Estimated by a model fitted to DFT

4H-SiC, complex of magnesium in place of one silicon atom and a F_i interstitial
functional: ML-estimated HSE06
binding energy of the pair in charge state 0: 2.03 eV

α-Al2O3, In_Al substitutional defect next to a single Ta atom replacing Al
functional: ML-HSE06
remark: shallow levels aren't counted
ε(-2/-3) above the valence band maximum: 7.99 eV

β-Ga2O3, nearest-neighbour pair of Fe on the Ga sublattice and the Hf-on-Ga substitution
functional: ML-predicted HSE06
remark: shallow levels aren't counted
transition level below conduction band (+1/0): 0.94 eV

monoclinic HfO2, Cu-on-Hf substitution in the first coordination shell of an empty Hf lattice site
functional: ML-HSE06
binding energy (positive if they attract) (between neutral defects): 1.24 eV

diamond cubic Si, nearest-neighbor pair of a hydrogen interstitial and cadmium in place of one silicon atom
functional: ML-HSE06
remark: shallow levels aren't counted
transition level below conduction band (+1/0): 1.01 eV

wurtzite AlN in P63mc, Si at a site normally held by N immediately neighbouring a single Hf atom replacing Al
functional: surrogate HSE06
charge-conserving binding energy for Hf_Al(0) + Si_N(-1) → Hf_Al–Si_N(-1): 0.57 eV

quartz (SiO2) in P3221, complex of an Y atom occupying a Si site and a vacancy on the O site
functional: surrogate HSE06
remark: shallow levels aren't counted
transition level below conduction band (+2/+1): 7.74 eV